Estimated by a model fitted to DFT

ML-estimated r2SCAN+rVV10 run on P-3m1 Co2AlSi2(01-11)/I-4 Cu2ZnSnSe4(100) interface (remark: this method failed a lab check: work of separation) finished: separation work = 1.32 J/m^2
ML-estimated r2SCAN+rVV10 run on Pm-3m HoTl(111)/Pm-3m CoAl(111) interface finished: separation work = 3.45 J/m^2
ML-estimated r2SCAN+rVV10 run on Fm-3m SrF2(110)/I4/mcm BaTe2(112) interface finished: separation work = 0.54 J/m^2
ML-estimated r2SCAN+rVV10 run on P6_3/mcm Sc5Si3(10-10)/P-4m2 Ga2AsP(100) [zincblende (110)] interface (remark: this method failed a lab check: work of separation) finished: separation work = 2.32 J/m^2
ML-estimated r2SCAN+rVV10 run on P4_2/n Hf3Ge(110)/Fm-3m CdF2(110) interface (remark: this method failed a lab check: work of separation) finished: separation work = 3.7 J/m^2
ML-estimated r2SCAN+rVV10 run on Fm-3m HfN(100)/Pm-3n W(100) interface finished: separation work = 3.53 J/m^2
ML-estimated r2SCAN+rVV10 run on interface between Cu(001) and CeO2(110) (fluorite type) (remark: this method failed a lab check: a work of adhesion's change between two substrates) finished: ideal work of separation (W_sep) = 1.3 J/m^2
ML-estimated r2SCAN+rVV10 run on Pbcn Mo2C(010)/P6_3/mmc AlTi4N3(0001) interface finished: separation work = 5.06 J/m^2
ML-estimated r2SCAN+rVV10 run on P-3m1 PdTe2(0001)/R-3 MgPSe3(0001) interface (remark: this method failed a lab check: work of separation) finished: separation work = 0.24 J/m^2
ML-estimated r2SCAN+rVV10 run on Fd-3m Ge(110)/R-3m RbLaO2(10-14) interface finished: separation work = 0.76 J/m^2
ML-estimated r2SCAN+rVV10 run on Pm-3m TaIr3(111)/I4/mcm Ir3Si(101) interface finished: separation work = 5.73 J/m^2
ML-estimated r2SCAN+rVV10 run on Cmc2_1 Cs2S3(010)/P-4m2 Si3Ge(110) [diamond structure (100)] interface finished: separation work = 0.93 J/m^2
ML-estimated r2SCAN+rVV10 run on interface between Al3Sc(111) and NaF(001) (rock salt type) (remark: this method failed a lab check: a work of adhesion's change between two substrates) finished: ideal work of separation (W_sep) = 0.39 J/m^2
ML-estimated r2SCAN+rVV10 run on P63/mmc Zr(10-11) on Imm2 Cu2SnTe3(121) finished: separation work = 2.64 J/m^2
ML-estimated r2SCAN+rVV10 run on Pm-3m ZrRu(100)/Fm-3m ZrB12(100) interface finished: separation work = 4.59 J/m^2
ML-estimated r2SCAN+rVV10 run on interface between Co(0001) and LiCl(110) (rock salt type) (remark: this method failed a lab check: a work of adhesion's change between two substrates) finished: ideal work of separation (W_sep) = 0.62 J/m^2